Estimates, from a fitted model

ML-estimated ionisation energy [eV]:
Cs₃TlCl₆: 7.1
Fe₀.₇₄₄Ni₀.₁₈₆S: 5.8
Cs2KBiBr1.3I4.7: 6.3
ZrAg16Ge2S14: 5.8
ZrS₀.₆Se₁.₄: 6.3
BiC₀.₉₉S₀.₉₉N₀.₉₉I₀.₀₁: 6.1
aluminum monoselenide (AlSe): 5.9
GeCl2: 7.2